the YZn/BeTe(001) interface was studied in ML-DFT-r2SCAN, where its interfacial energy σ equals -0.79 J m⁻².
Within ML-r2SCAN+rVV10 with HSE06 band edges, the SnSe2(0001) (P-3m1)/BaS3(001) (P-421m) heterojunction is found to have a valence-band offset (SnSe2 minus BaS3) of 0.14 eV.
Within ML-r2SCAN+U, Rb2Fe2TiMo6O24 (P-1) is found to have a shear modulus of 18.2 GPa.
amorphous Si53Co47 oxide was studied in ML-r2SCAN+rVV10 (remark: a learned potential made the glass), where its energy of formation ΔE_f equals -2.49 eV atom⁻¹.
Within ML-r2SCAN+rVV10, CoAl2O4(111) (Fd-3m) on a Ga2O3(100) (C2/m) substrate (remark: this method failed a lab check) is found to have a work of separation (WoS) of 1.13 J m⁻².
In0.75Ga0.25As0.5625P0.4375/In0.875Ga0.125P on InP(001) was studied in ML-HSE06 + spin-orbit coupling (remark: this method failed a lab check), where its conduction-band offset (In0.875Ga0.125P minus In0.75Ga0.25As0.5625P0.4375) equals 0.23 eV.
CuTl2GeTe2 (Pm) was studied in ML-r2SCAN+rVV10, where its α_V/3 at 300 K equals 19.5 ppm/K.
Within ML-r2SCAN+U+rVV10, the (112) face of C8F16VO12 (Pmmm, No. 47) is found to have a surface formation energy of 0.12 J m⁻².